Machine-learning estimates, not calculations

| crystal | method | remark | interfacial work of separation [J m-2] |
|---|---|---|---|
| Im-3m Ta(100)/I4/mmm In(110) interface | estimated r2SCAN+rVV10 | - | 3.02 |
| I4/mmm In(001)/I-42d CuInSe2(110) interface | estimated r2SCAN+rVV10 | this method failed a lab check: work of separation | 0.62 |
| Fm-3m Cu(100) on Pm-3m ThRh3(100) | estimated r2SCAN+rVV10 | - | 4 |
| Pm-3m LaSn3(100) on P63/mmc Ta2GaC(0001) | estimated r2SCAN+rVV10 | - | 3.3 |
| I4/mmm TaNi2(112) on I41/amd HfSiO4(110) | estimated r2SCAN+rVV10 | this method failed a lab check: work of separation | 1.29 |
| Pm-3n Nb3Sn(100) on Pm-3m TiIr3(100) | estimated r2SCAN+rVV10 | - | 5.56 |
| I4/mcm CoSn2(101)/I4/mmm MoSi2(101) interface | estimated r2SCAN+rVV10 | - | 2.45 |
| Fm-3m Cu(111)/I-42m Ag2BaGeS4(001) interface | estimated r2SCAN+rVV10 | this method failed a lab check: work of separation | 1.07 |